Estimates, from a fitted model

For each compound: ML-estimated static permittivity; ML-estimated Young modulus [GPa]; ML-estimated thermal conductivity λ [W/(cm K)]; ML-estimated Debye temperature [K]; ML-estimated band gap [electronvolts]
Tb4H9NSe13 | 11.2 36.8 0.011 200 1.6
Sr5W2Zr2O15 | 26.3 177 0.020 430 3.7
AgInSe0.12S1.88 | 9.6 42.9 0.008 210 1.9
Bi4Si3Se12 [No. 220] | 28.4 40.3 0.0072 180 1.0
Lu3TaO7 | 20.7 217 0.014 410 4.4
Al0.96Ga0.04N | 9.1 315 0.49 930 5.9
Ag2SHBr | 11.6 22.8 0.0034 140 2.2
Sr5Ta3.02Nb0.98O15 | 33.6 172 0.015 400 4.2